{"compound": "SrCu2O2 (strontium copper oxide)", "space_group": "I41/amd", "system": "boron at an interstitial site, in the growth that favours it most", "method": "ML-r2SCAN with HSE06 band edges", "remark": "further charges may be stable", "midgap formation energy [eV]": 5.12}